## In₀.₆₂₅Ga₀.₃₇₅As₀.₉₃₇₅P₀.₀₆₂₅/MgSe₀.₈₁₂₅Te₀.₁₈₇₅ heterojunction, (001) orientation, at the in-plane lattice constant of ZnS₀.₃₁₂₅Se₀.₆₈₇₅
ML-HSE06 with spin–orbit coupling results
remark: this method failed a lab check
hole barrier from the first layer into the second: 1.25 eV

## GaAs₀.₀₆₂₅Sb₀.₉₃₇₅/Al₀.₆₂₅Ga₀.₃₇₅As₀.₀₆₂₅Sb₀.₉₃₇₅ heterojunction, (001) orientation, at the in-plane lattice constant of InAs
ML-HSE06 with spin–orbit coupling results
remark: this method failed a lab check
hole barrier from the first layer into the second: 0.29 eV

## In0.125Al0.5Ga0.375As/In0.8125Ga0.1875As on InP(001)
ML-HSE06 with spin–orbit coupling results
remark: this method failed a lab check
hole barrier from the first layer into the second: -0.22 eV

## In₀.₁₂₅Ga₀.₈₇₅As/Al₀.₆₈₇₅Ga₀.₃₁₂₅As heterojunction, (001) orientation, at the in-plane lattice constant of Zn₀.₆₂₅Cd₀.₃₇₅S
ML-HSE06 with spin–orbit coupling results
remark: this method failed a lab check
hole barrier from the first layer into the second: 0.46 eV

## Al0.6875Ga0.3125As/GaAs0.8125Sb0.1875 on AlP(001)
ML-HSE06 with spin–orbit coupling results
remark: this method failed a lab check
hole barrier from the first layer into the second: -0.75 eV

## In₀.₅₆₂₅Ga₀.₄₃₇₅As/In₀.₃₇₅Al₀.₆₂₅As₀.₂₅Sb₀.₇₅ heterojunction, (110) orientation, at the in-plane lattice constant of InAs
ML-HSE06 with spin–orbit coupling results
remark: this method failed a lab check
hole barrier from the first layer into the second: -0.22 eV

## GaAs/AlSb heterojunction, (001) orientation, at the in-plane lattice constant of In₀.₂₅Al₀.₇₅As
ML-HSE06 with spin–orbit coupling results
remark: this method failed a lab check
hole barrier from the first layer into the second: -0.47 eV

## Si0.875Ge0.125/Si0.9375Sn0.0625 on Si(110)
ML-HSE06 with spin–orbit coupling results
remark: this method failed a lab check
hole barrier from the first layer into the second: -0.15 eV

## InAs₀.₁₂₅P₀.₈₇₅/InAs₀.₃₇₅P₀.₆₂₅ heterojunction, (001) orientation, at the in-plane lattice constant of GaAs₀.₇₅Sb₀.₂₅
ML-HSE06 with spin–orbit coupling results
remark: this method failed a lab check
hole barrier from the first layer into the second: -0.17 eV

## In0.5625Ga0.4375As/In0.875Al0.125As on In0.9375Ga0.0625As(001)
ML-HSE06 with spin–orbit coupling results
remark: this method failed a lab check
hole barrier from the first layer into the second: 0.17 eV

## Si₀.₄₃₇₅Ge₀.₅₆₂₅/Si₀.₄₆₈₇₅Ge₀.₄₆₈₇₅Sn₀.₀₆₂₅ heterojunction, (001) orientation, at the in-plane lattice constant of Si₀.₅Ge₀.₅
ML-HSE06 with spin–orbit coupling results
remark: this method failed a lab check
hole barrier from the first layer into the second: -0.12 eV

## In0.5625Ga0.4375As/In0.625Ga0.375As on In0.5Ga0.5As(001)
ML-HSE06 with spin–orbit coupling results
remark: this method failed a lab check
hole barrier from the first layer into the second: -0.02 eV

## ZnTe/MgTe heterojunction, (001) orientation, at the in-plane lattice constant of InP
ML-HSE06 with spin–orbit coupling results
remark: this method failed a lab check
hole barrier from the first layer into the second: 0.65 eV

## Al₀.₂₅Ga₀.₇₅As/Al₀.₅Ga₀.₅P heterojunction, (110) orientation, at the in-plane lattice constant of Al₀.₁₂₅Ga₀.₈₇₅P
ML-HSE06 with spin–orbit coupling results
remark: this method failed a lab check
hole barrier from the first layer into the second: 0.94 eV

## In₀.₂₅Ga₀.₇₅As₀.₁₈₇₅Sb₀.₈₁₂₅/In₀.₅Al₀.₃₇₅Ga₀.₁₂₅As heterojunction, (001) orientation, at the in-plane lattice constant of GaSb
ML-HSE06 with spin–orbit coupling results
remark: this method failed a lab check
hole barrier from the first layer into the second: 0.57 eV

## CdS0.875Te0.125/GaSb on InP(110)
ML-HSE06 with spin–orbit coupling results
remark: this method failed a lab check
hole barrier from the first layer into the second: -1.80 eV